Approximate values from a learned model for known or invented materials:

| compound | space group | method | remark | result |
|---|---|---|---|---|
| MgAl₂SnAs₄ | I4̄ | ML-HSE06+D3 | - | predicted band gap 1.74 eV |
| melt-quenched amorphous Co₈₀Hf₁₁Ni₉ (at.%) | - | ML-r²SCAN | a learned potential made the glass | density 10.05 g/cm³ |
| interface of BaZrₓTi₁₋ₓO₃ (x = 0.25) with LaLuₓY₁₋ₓO₃ (x = 0.75) grown on La₀.₅Bi₀.₅Al₀.₂₅In₀.₇₅O₃(001) | - | an ML model of a dielectric-dependent hybrid + SOC | this method failed a lab check | electron barrier from the first layer into the second 3.48 eV |
| film of trigonal HfS₂ (0001) on orthorhombic BaTiO₃ (100) | - | ML-r2SCAN+rVV10 | this method failed a lab check | work of separation 0.45 J/m² |